triclinic Sr2LaAuS3O (P-1) / ML-r2SCAN and r2SCAN+rVV10 / ε(0): 15.9